1. PrRh₄Si₄(001) (space group #137): an ML model of the study of adsorption in HSE06+D4 (starting from r2SCAN's structures) adsorption energy ΔE_H calculated with HSE06+D4 -0.4 eV
2. K₂Y₂ZrS₆ (space group #1), temperature: 300: ML-r2SCAN+rVV10 average LTC at 300 K excluding isotope scattering, from r2SCAN Boltzmann transport calculations 2.2 W/m·K